Output of a DFT surrogate for possibly hypothetical materials (not simulated directly).

ML-r2SCAN+rVV10 run on Ba2I2BrF (space group Cm) finished: average electron effective mass = 0.6 m_e
ML-r2SCAN+rVV10 run on C5H4OS3 (space group C2/m) finished: average electron effective mass = 3 m_e
ML-r2SCAN+rVV10 run on KAg2F3 (space group Cmcm) finished: average electron effective mass = 0.6 m_e
ML-r²SCAN run on Al2GeTe4 (space group Ama2) finished: average electron effective mass = 0.4 m_e
ML-r2SCAN+U run on Mg2OF3 (space group Pnma) finished: average electron effective mass = 5 m_e
ML-r2SCAN+rVV10 run on Ag2CdTiSe4 (space group I-42m) finished: average electron effective mass = 1.0 m_e
ML-r2SCAN+U run on Sr3MnFe2O7 (space group P-1) finished: average electron effective mass = 7 m_e
ML-r2SCAN+U run on NiCo2O4 (nickel cobaltite) (space group Cm) finished: average electron effective mass = 1.9 m_e
ML-r²SCAN run on SiF4 (silicon tetrafluoride) (space group P-1) finished: average electron effective mass = 0.7 m_e
ML-r2SCAN+rVV10 run on C16H18OMo (space group P-1) finished: average electron effective mass = 11 m_e
ML-r²SCAN run on YAg2RhF8 (space group P2/m) finished: average electron effective mass = 2.5 m_e
ML-r²SCAN run on MgIn16Si2O23 (space group Cm) finished: average electron effective mass = 0.5 m_e
ML-r²SCAN run on PdPuO3 (space group Pnma) finished: average electron effective mass = 4 m_e
ML-r2SCAN+rVV10 run on SrB4S7 (space group Fm-3m) finished: average electron effective mass = 0.5 m_e
ML-r2SCAN+U+rVV10 run on FrNa5Ti2I4Cl8 (space group P2/m) finished: average electron effective mass = 17 m_e
ML-r2SCAN+rVV10 run on Sr4PbSe5 (space group I4) finished: average electron effective mass = 0.4 m_e
ML-r2SCAN+rVV10 run on Rb2PaI2Br4 (space group C2/m) finished: average electron effective mass = 12 m_e
ML-r2SCAN+rVV10 run on CaSrMgAs2 (space group Cmc21) finished: average electron effective mass = 0.4 m_e
ML-r2SCAN+U+rVV10 run on Mg3MnBr8 (space group R-3m) finished: average electron effective mass = 1.7 m_e
ML-r²SCAN run on Na5KO2Se (space group P4/mmm) finished: average electron effective mass = 0.4 m_e
ML-r²SCAN run on FrTiF5 (space group Pnma) finished: average electron effective mass = 13 m_e
ML-r2SCAN+U run on SrPuO4 (space group C2/m) finished: average electron effective mass = 4 m_e
ML-r2SCAN+U run on V2Hf2O7 (space group Fd-3m) finished: average electron effective mass = 1.3 m_e
ML-r2SCAN+rVV10 run on C10H16ClCuN4S2 (space group C2/c) finished: average electron effective mass = 5 m_e
ML-r²SCAN run on BaCaZr8(PO4)12 (space group P-1) finished: average electron effective mass = 20 m_e
ML-r²SCAN run on La4Au3O4Cl (space group P1) finished: average electron effective mass = 0.7 m_e
ML-r2SCAN+U run on Ba4ZnScOsMoO12 (space group P63mc) finished: average electron effective mass = 5 m_e
ML-r²SCAN run on Li2MnF5 (space group P-3m1) finished: average electron effective mass = 9 m_e
ML-r2SCAN+U run on YScCr2O6 (space group R3) finished: average electron effective mass = 3 m_e
ML-r²SCAN run on SnZr3O8 (space group P3221) finished: average electron effective mass = 1.4 m_e
ML-r2SCAN+rVV10 run on Ba3SeO6 (space group P42/nmc) finished: average electron effective mass = 0.7 m_e
ML-r2SCAN+rVV10 run on La12In6Ni3Br20Cl10 (space group P21) finished: average electron effective mass = 7 m_e